# Neural-network predictions for materials that may not exist (not first-principles results)

P3 Pt10 (P6_3/m)
functional: ML-r2SCAN
free-carrier plasma frequency: 3.01 eV

Cr2 Fe1 Pt9 (P4/mmm)
functional: ML-r2SCAN
free-carrier plasma frequency: 4.50 eV

S6 Ta2 W1 (P6_3/mcm)
functional: ML-r2SCAN
free-carrier plasma frequency: 1.88 eV

Ba2 Ga1 Rh1 (Cmcm)
functional: ML-r2SCAN
free-carrier plasma frequency: 2.54 eV

Sr3PtZn3 (Imm2)
functional: ML-r2SCAN
free-carrier plasma frequency: 3.70 eV

CaNiCu2 (R-3m)
functional: ML-r2SCAN
free-carrier plasma frequency: 4.70 eV

Pa1 Pt2 Sn1 (Pnma)
functional: ML-r2SCAN
free-carrier plasma frequency: 1.96 eV

Sb1 Sn1 V14 (Cmmm)
functional: ML-r2SCAN
free-carrier plasma frequency: 2.74 eV